ML-r2SCAN+rVV10 gives Mg(0001) deposited on BiOCl(001) (matlockite structure) (remark: this method failed a lab check) a work of separation W_sep of 0.3 J m⁻².

ML-r2SCAN+rVV10 predicts that Cu3Au(111) on KBr(001) (rock salt structure) (remark: this method failed a lab check) has a work of separation W_sep of 0.4 J m⁻².

ML-r2SCAN+rVV10 predicts that Mo(110) on CaF2(110) (fluorite structure) (remark: this method failed a lab check) has a work of separation W_sep of 0.7 J m⁻².

ML-r2SCAN+rVV10 gives Sr(001) deposited on B-terminated AlB₂(0001) (aluminium diboride structure) (remark: this method failed a lab check) a work of separation W_sep of 2.4 J m⁻².

ML-r2SCAN+rVV10 gives Al(111) deposited on NbC(001) (rock salt structure) (remark: this method failed a lab check) a work of separation W_sep of 1.8 J m⁻².

ML-r2SCAN+rVV10 predicts that Ni(111) deposited on MoSi₂(101) (molybdenum disilicide structure) (remark: this method failed a lab check) has a work of separation W_sep of 4.3 J m⁻².

ML-r2SCAN+rVV10 predicts that Ca(001) deposited on NaF(001) (rock salt structure) (remark: this method failed a lab check) has a work of separation W_sep of 0.3 J m⁻².

ML-r2SCAN+rVV10 predicts that Al(001) deposited on WSi-terminated W₅Si₃(110) (W5Si3 structure) (remark: this method failed a lab check) has a work of separation W_sep of 3.6 J m⁻².

ML-r2SCAN+rVV10 predicts that Nb(110) on WC-ended W2C(110) (ζ-Fe2N structure) (remark: this method failed a lab check) has a work of separation W_sep of 4.9 J m⁻².

ML-r2SCAN+rVV10 gives Ga(010) deposited on Hf-terminated SrHfO₃(101) (orthorhombic perovskite structure) (remark: this method failed a lab check) a work of separation W_sep of 1.1 J m⁻².

ML-r2SCAN+rVV10 gives AgMg(110) deposited on GaPO₄(01−12) (berlinite structure) (remark: this method failed a lab check) a work of separation W_sep of 1.3 J m⁻².

ML-r2SCAN+rVV10 gives NiAl(110) deposited on NbSi₂(11−21) (C40 structure) (remark: this method failed a lab check) a work of separation W_sep of 3.1 J m⁻².

ML-r2SCAN+rVV10 predicts that Tl(0001) deposited on TaB(111) (CrB structure) (remark: this method failed a lab check) has a work of separation W_sep of 1.7 J m⁻².

ML-r2SCAN+rVV10 gives Sn(100) on GeO2(110) (rutile structure) (remark: this method failed a lab check) a work of separation W_sep of 1.0 J m⁻².

ML-r2SCAN+rVV10 gives Al(111) on LaAlO3(10−14) (rhombohedral perovskite structure) (remark: this method failed a lab check) a work of separation W_sep of 1.2 J m⁻².

ML-r2SCAN+rVV10 gives Ru(0001) deposited on Si-terminated Ti₃SiC₂(0001) (312 MAX structure) (remark: this method failed a lab check) a work of separation W_sep of 4.8 J m⁻².

ML-r2SCAN+rVV10 gives Mo(110) deposited on LaInO₃(100) (orthorhombic perovskite structure) (remark: this method failed a lab check) a work of separation W_sep of 2.7 J m⁻².

ML-r2SCAN+rVV10 predicts that Pd(001) deposited on NaCl(110) (rock salt structure) (remark: this method failed a lab check) has a work of separation W_sep of 0.7 J m⁻².

ML-r2SCAN+rVV10 predicts that Ni(111) on SiC(10−10) (4H structure) (remark: this method failed a lab check) has a work of separation W_sep of 3.5 J m⁻².

ML-r2SCAN+rVV10 gives AgMg(110) deposited on SrO-terminated SrTiO₃(001) (cubic perovskite structure) (remark: this method failed a lab check) a work of separation W_sep of 0.8 J m⁻².

ML-r2SCAN+rVV10 gives Ce(001) deposited on In₂O₃(110) (bixbyite structure) (remark: this method failed a lab check) a work of separation W_sep of 3.1 J m⁻².

ML-r2SCAN+rVV10 gives Re(0001) on Li3PO4(010) (lithiophosphate structure) (remark: this method failed a lab check) a work of separation W_sep of 0.7 J m⁻².

ML-r2SCAN+rVV10 gives Ta(110) deposited on IrO₂(100) (rutile structure) (remark: this method failed a lab check) a work of separation W_sep of 5.8 J m⁻².

ML-r2SCAN+rVV10 gives CuZn(110) deposited on Mo₂N(001) (anti-anatase structure) (remark: this method failed a lab check) a work of separation W_sep of 2.8 J m⁻².